Surrogate-model predictions

wurtzite zinc oxide, Sc_Zn-Cl_O pair | ML-HSE06 | binding energy E_b (positive means attraction) for Fermi level in the middle of the gap -0.75 eV
wurtzite gallium nitride (P63mc), Nb_Ga-Ge_Ga pair | ML-estimated HSE06 | binding energy E_b (positive means attraction) for Ge_Ga⁺ + Nb_Ga⁺ ⇌ (Ge_Ga-Nb_Ga)²⁺ -0.38 eV
alpha-quartz SiO2 (P3221), Ge on Si's site next to interstitial Cu | ML-HSE06 | binding energy E_b (positive means attraction) for Ge_Si⁰ + Cu_i⁻ ⇌ (Ge_Si-Cu_i)⁻ 1.75 eV
c-silicon, Si_i-Si_i pair | ML-HSE06 | binding energy E_b (positive means attraction) for Si_i⁰ + Si_i⁰ ⇌ (Si_i-Si_i)⁰ 3.64 eV
monoclinic hafnium oxide (P21/c), Cu_i-C_Hf pair | surrogate HSE06 (remark: shallow levels aren't counted) | trap depth E_c − E_t (3+/4+) 5.59 eV
zinc-blende InP (F-43m), Mg on In's site next to Sc on In's site | ML-estimated HSE06 | binding energy E_b (positive means attraction) for Fermi level at the valence band maximum -0.02 eV
cuprite cuprous oxide, Ti_i diffusion, triply positive | surrogate HSE06 | migration barrier 0.77 eV
2H-molybdenum disulfide (P63/mmc), S_i-Cu_i pair | ML-estimated HSE06 (remark: shallow levels aren't counted) | trap depth E_c − E_t (-/+) 0.55 eV